Estimates, from a fitted model

# ML-estimated highest phonon frequency ω_max [cm^-1]; ML-estimated thermal conductivity λ [W/m·K]; ML-estimated melting point T_m [K]; ML-estimated H_V [gigapascals]; ML-estimated polycrystalline shear modulus [gigapascals]
holmium hafnium sulfide Ho2Hf2S7 is 382 1.0 1871 4.38 42.9
Rb2B2Pd is 1170 5.7 1053 2.71 13.6
KYCr2S8 is 484 1.7 1202 3.04 16.7
Sr2Ni0.22Fe0.78SeO6 is 791 2.6 1464 6.7 52
GeCrBiCaO6 is 795 1.9 1688 8.0 64
SrZrF6 (space group Fm-3m) is 620 3.1 1286 2.41 19.8
Cs0.8K0.2BrF6 is 572 0.75 476 1.03 7.1
RbMnBi0.97Sn0.03 (space group P4/nmm) is 204 2.2 1016 1.20 12.6
TaAg(PSe3)2 is 480 1.6 1006 1.85 14.5
Sn3ClF5 (space group P21/c) is 460 1.1 525 1.29 8.6
lithium nickel carbide Li1.98Ni0.02C2 is 1867 6.4 1000 3.24 24.9
RbTaWS6 is 511 1.4 1125 1.97 11.9
DyGa3B4O12 (space group R32) is 1348 4.7 1544 11.6 72
Mg2As1.55Nb0.45S7 is 480 1.5 970 1.88 15.8
Sr2CaLa2Sb4O8 is 604 9 1540 4.30 32.6
cesium antimonide CsSb2 is 180 0.78 936 1.19 8.5
AgSnSb (space group F-43m) is 127 17 628 1.74 11.9
Pr2O3Ge6 is 474 6.2 1234 5.4 39.3
Al0.41In0.024Sn0.006Ga0.56N is 769 18 2159 16.1 114
terbium tin nickel oxide Tb2SnNiO6 is 687 2.7 2174 9.6 78
Eu2Os2O7 is 675 4.6 1907 11.7 83
Ca2.4Sr0.6Cr2Si3O12 (space group Ia-3d) is 970 4.6 2142 14.0 95
lanthanum tungsten molybdenum oxide La2W0.9Mo2.1O12 is 970 1.8 1437 4.03 30.0
barium holmium aluminum oxide BaHo2Al2O7 is 765 2.9 2073 11.1 96